These calculated values have been blurred a little, so none is exact

{"formula": "beta-Si3N4", "sg": "P63/m", "case": "Hf on Si's site next to a vacancy of N", "xc": "approximate hybrid DFT (HSE06)", "(-/0) acceptor level below the conduction band [eV]": 3.01}
{"formula": "rutile SnO2", "sg": "P42/mnm", "case": "In on Sn's site next to N on O's site", "xc": "approximate hybrid DFT (HSE06)", "remark": "at or just beyond a band edge in HSE06", "(2-/-) double acceptor level below the conduction band [eV]": -0.53}
{"formula": "zinc-blende SiGe", "sg": "F-43m", "case": "P on Si's site next to a vacancy of Ge, an ordered alloy", "xc": "approximate hybrid DFT (HSE06)", "remark": "P_Si–v_Ge(-1) can rearrange into a lower defect; P_Si–v_Ge(-2) can rearrange into a lower defect", "(2-/-) double acceptor level below the conduction band [eV]": 0.13}